Neural-network predictions for real and hypothetical materials (not first-principles results).

[ML-r2SCAN+rVV10 with HSE06 band edges] K(110)/rutile-type TiO2(101): Schottky barrier to the conduction band = 0.22 eV